Estimates, from a fitted model

For each compound: ML-estimated lattice constant c [nm]; ML-estimated bulk modulus [GPa]; ML-estimated formation enthalpy [eV/atom]
P6_3/mmc Sr6Li2Mn2Ir2O17 1.496 109 -2.26
I4/mmm PrScNi 0.587 60 -0.32
I4/mmm Ir2P2Sr 1.016 113 -0.92
I4_1/amd EuCrS4 0.983 54 -1.28
I4/mmm Ga2La3N3Ni2 1.671 114 -1.08
P-62m HoLaPd 0.4877 60 -0.66
I4_1/a Sr0.25Ca0.75Au2O4 1.068 119 -1.22
I4/mcm KCa4Gd3O 1.084 24.9 -0.74
I-4 CoCuC4Se4N4 0.742 17.6 0.28
P6_3/m HfCo3Si4 0.604 186 -0.59
P6_3/mmc Li3ScGe2O7 1.201 94 -2.55
P321 Ho3Ga5SnS14 0.710 57 -1.33
P6_3mc Rb6CuO4 0.958 32.4 -1.23
R32 La4TbCo3O12 1.674 153 -2.88
P-3 V3B9S22 0.600 16.6 -0.59
P4/nmm ZrSi0.51TeAs0.49 1.189 37.4 -1.01